Estimated by a model fitted to DFT

zinc-blende AlAs (F-43m), Cd on Al's site next to interstitial Na; surrogate HSE; E_bind for Cd_{Al}′ + Naᵢ• -> (Cd_{Al}–Naᵢ)× (positive means attraction) 0.53 eV
zinc blende indium phosphide (F4̄3m), (As_{In} + As_{In}) complex; surrogate HSE; E_bind for neutral pair from neutral constituents (positive means attraction) 0.36 eV
MgO (Fm-3m), Ag on Mg's site next to Sr on Mg's site; ML-HSE; E_bind for Ag_{Mg}× + Sr_{Mg}× -> (Ag_{Mg}–Sr_{Mg})× (positive means attraction) 0.14 eV
4H-silicon carbide, (Pd_{C} + Cl_{C}) complex; ML-HSE; E_bind for neutral pair from neutral constituents (positive means attraction) 2.21 eV